Machine-learning estimates, not calculations

Q: What does ML-predicted HSE06 give for mobile interstitial Re, q = +1 in HfZrO4 (ordered ferroelectric)?
A: The diffusion barrier is 2.33 eV.